Predictions of a model fitted to DFT for real and hypothetical materials (not calculations).

ML-r2SCAN+rVV10 run on TaF2 [P63/mmc] (remark: without LO-TO splitting) finished: highest Γ-point phonon frequency = 550 1/cm
ML-r2SCANh run on TiGaSrGdO₆ [Pc] (remark: without LO-TO splitting) finished: highest Γ-point phonon frequency = 772 1/cm
ML-DFT-r2SCAN run on Ag₃SbSe₄ [Pmn2₁] (remark: without LO-TO splitting) finished: highest Γ-point phonon frequency = 233 1/cm
ML-DFT-r2SCAN run on Sb2S3 [C2/m] (remark: without LO-TO splitting) finished: highest Γ-point phonon frequency = 334 1/cm